Predictions of a model fitted to DFT for known or invented materials

ZrPt3 on diamond(001)
functional: ML-r²SCAN
interface energy: 4.5 J/m²

Ag3Sn on GaSb(001)
functional: ML-r²SCAN
interface energy: 0.5 J/m²